Rough figures, taken from calculations and perturbed at random

{"compound": "monoclinic HfO2", "system": "Mg diffusing interstitially, +2 charge state", "method": "approximate DFT-r2SCAN", "migration barrier in the (-1 0 2) plane [eV]": 2.91}
{"compound": "diamond cubic Si", "space_group": "Fd-3m", "system": "As on Si's site next to Pt on Si's site", "method": "approximate DFT-HSE06", "association energy (Fermi level at the valence band maximum, positive if bound) [eV]": -0.27}
{"compound": "ZnTe", "system": "Li diffusing interstitially, +1 charge state", "method": "approximate DFT-r2SCAN", "migration barrier for 3D diffusion [eV]": 0.37}
{"compound": "wurtzite ZnO", "space_group": "P63mc", "system": "Li on Zn's site next to N on O's site", "method": "approximate DFT-HSE06", "remark": "the host may rearrange around Li_Zn–N_O(+2); Li_Zn probably holds its hole too weakly here; the host may rearrange around N_O(+3)", "association energy (Li_Zn[1-] + N_O[3+] -> (Li_Zn-N_O)[2+], positive if bound) [eV]": 2.44}